Properties predicted by machine learning for known or invented materials (not calculations)

amorphous silicon aluminum oxynitride (Al/(Si+Al) = 0.31, N/(N+O) = 0.33)
functional: ML-HSE06
remark: a learned potential made the glass
estimated gap with tail states: 4.67 eV

Ba4Sn2Te7 [P6222]
functional: ML-HSE06
electronic permittivity: 7.10

PrMg (100)/GaF₃ (01-12)
functional: ML-r2SCAN+rVV10
remark: this method failed a lab check
work of separation: 2.82 J/m²

CaGd3Tb4O8 [I4/mmm]
functional: ML-r²SCAN
shear modulus: 74 GPa

KGdBeTe₃ [Pm]
functional: ML-HSE06
estimated band gap: 1.90 eV

interface of Ga₀.₇₅In₀.₂₅P with Al₀.₁₂₅Ga₀.₈₇₅As₀.₉₃₇₅Sb₀.₀₆₂₅, coherently strained to (001)-oriented GaAs
functional: ML-HSE06+SOC
remark: this method failed a lab check
electron barrier from the first layer into the second: -0.19 eV

GdNbO₄ [P2/c], pair of Nb_O and O_Nb antisite defects, charge: 0
functional: ML-r²SCAN
energy to exchange two nearby atoms: 9.33 eV

Pnma SrSnO3(010) on Pmmm KAuO2(010)
functional: ML-r2SCAN+rVV10 with HSE06 band edges
valence offset (film less substrate): -0.06 eV

BeO₂H₂ (001) contacted by TaNi₂ (112)
functional: ML-r2SCAN+rVV10 with HSE06 band edges
remark: this method failed a lab check
electron barrier: 2.36 eV

MgTe [F-43m], Bi on Te's site
functional: an ML model of the study of a defect (r2SCAN+rVV10, against HSE06's band edges)
remark: further charges may be stable
defect's formation energy in mid-gap, under the growth that favours it: 1.15 eV

TaSiN₃ [P2₁/c]
functional: ML-r²SCAN
electronic permittivity by r2SCAN: 7.93

Na₃NpZr₂S₆(40-1) surface [C2/m]
functional: ML-r²SCAN
surface energy: 0.52 J/m²

Ni47Cu16In [I4/mmm]
functional: ML-r²SCAN
plasma frequency: 4.89 eV

Cs₅H₂F₃ [Pmc2₁]
functional: ML-r2SCAN+rVV10
remark: without LO-TO splitting
highest zone-center phonon frequency: 678 cm⁻¹

TiCoRu2Mg2 [P-3m1]
functional: ML-r²SCAN
shear modulus: 66 GPa

Hf (10-10)/ML PdSe₂ contact
functional: ML-r2SCAN+rVV10
unrelaxed work of separation: 6.21 J/m²